All values below are estimates from a machine-learned model of what the named method would give, not calculations or measurements. Some random noise has been added.

Within estimated r2SCAN, the work of separation for the interface between Rh(111) and La2SiO5(100) (X1 oxyorthosilicate structure) containing Mg at 9.5 atoms per nm² (remark: not checked against measurements) comes to about 0.7 J/m2.
The pairwise binding energy obtained with estimated HSE06 for Mg occupying one Ge site paired with a single Co interstitial at nearest-neighbour distance in SiGe, ordered as zinc blende (the real alloy is random) (remark: all defects neutral) is 1.7 eV.
Estimated segregation energy (best interface site versus semiconductor bulk, negative values favour pile-up) for S on a host lattice site at the interface between PtGa2 (fluorite type) and Si(111) (remark: an idealized interface) (estimated r2SCAN): about -1.79 eV.
Note on the O interstitial at the amorphous Mg0.8Al0.2O1.1/Si(001) interface (remark: an idealized interface; a learned potential made the glass): segregation energy (dopant energy at the best interface site minus that inside the semiconductor) with estimated r2SCAN is about -1.1 eV.
Question: For the first-neighbour pair formed by a vacancy left by a missing N atom and one Sn atom in place of a host Si atom in orthorhombic Si2N2O, what is the pair dissociation energy (energy needed to split the neutral pair into isolated neutral defects) in estimated HSE06? Answer: about 3.39 eV.
Result for interstitial S at the boundary between Ge(111) and a film of V3Rh (relaxed from COD 1538188) (remark: an idealized interface), estimated r2SCAN level, solute segregation energy (energy with the dopant at its preferred interface site less that with it in the semiconductor): about -2.6 eV.
For a single N atom replacing Si in the first coordination shell of Pt on the Si sublattice in SiGe, ordered as zinc blende (the real alloy is random), the estimated HSE06 association energy (energy released on pairing, with all species neutral) is about 1.2 eV.
What does estimated r2SCAN give for the energy of segregation (dopant at the optimal interface site minus dopant in the semiconductor) of substitutional Bi in the interfacial region of ScGa/SiGe(110) (remark: an idealized interface)? -1.3 eV.
For substitutional Ga on the Si site in the interfacial region of LaGe/Si(001) (remark: an idealized interface), the interfacial segregation energy (energy at the preferred interface site, taking the semiconductor interior as zero) expected from estimated r2SCAN is -0.9 eV.
For one Mn atom in an interstitial position at the TaV2/Si(110) interface (remark: an idealized interface), the segregation energy (dopant energy at the best interface site minus that inside the semiconductor) expected from estimated r2SCAN is -4.0 eV.
The predicted binding energy (neutral pair relative to its separate neutral parts, positive if bound) for the 1NN complex of Ti at an interstitial site with Se on the As sublattice in GaAs, using estimated HSE06, is 0.1 eV.
The estimated HSE06 functional places the vacancy-dopant cluster binding energy (amount by which the neutral cluster lies below all its isolated neutral parts) for the vacancy-dopant cluster PC2V in Ge (Fd-3m) at about 1.73 eV.
